Estimated by a model fitted to DFT

o-hafnium(IV) oxide (Pca2<sub>1</sub>), O-site vacancy neighboring P replacing O (V<sub>O</sub>–P<sub>O</sub>) by surrogate HSE06 -> binding energy E<sub>b</sub> for P<sub>O</sub><sup>-</sup> + V<sub>O</sub><sup>0</sup> -> (P<sub>O</sub>–V<sub>O</sub>)<sup>-</sup> (positive = bound) 0.43 eV
2H-tungsten(IV) selenide (P6<sub>3</sub>/mmc), Si replacing W neighboring Re replacing W (Si<sub>W</sub>–Re<sub>W</sub>) by ML-estimated HSE06 -> binding energy E<sub>b</sub> for Re<sub>W</sub><sup>+</sup> + Si<sub>W</sub><sup>2-</sup> -> (Re<sub>W</sub>–Si<sub>W</sub>)<sup>-</sup> (positive = bound) 0.8 eV
4H-carborundum, Na replacing Si neighboring Be replacing Si (Na<sub>Si</sub>–Be<sub>Si</sub>) by ML-estimated HSE06 (remark: shallow levels aren't counted) -> (4-/5-) thermodynamic transition level above the valence band edge 3.07 eV
monoclinic zirconium(IV) oxide, W replacing Zr neighboring Hf replacing Zr (W<sub>Zr</sub>–Hf<sub>Zr</sub>) by ML-estimated HSE06 -> binding energy E<sub>b</sub> for neutral defects (positive = bound) 0.02 eV
cubic scandium sesquioxide (Ia-3), As interstitial migration, bixbyite, 5+ charge state by ML-predicted r2SCAN -> migration barrier 2.19 eV
anatase TiO2 (I41/amd), Sb on Ti's site next to Te on O's site by ML-predicted HSE06 -> binding energy E<sub>b</sub> for Sb<sub>Ti</sub><sup>+</sup> + Te<sub>O</sub><sup>6+</sup> -> (Sb<sub>Ti</sub>–Te<sub>O</sub>)<sup>7+</sup> (positive = bound) -0.68 eV
GaN (P63mc), B migration by the interstitial mechanism, wurtzite, charge -1 by ML-HSE06 -> migration barrier 1.74 eV
BAs (F-43m), Cu migration by the interstitial mechanism, zinc-blende, charge -1 by ML-predicted r2SCAN -> migration barrier 1.25 eV